# Approximate values from a learned model for real and hypothetical materials (not calculations)

Ag2MgS4Sn in I-4, Ni substituting for Sn (Ni_Sn) by ML-r2SCAN with HSE06 band edges (remark: further charges may be stable) => ε(+1/0) − E_v 0.37 eV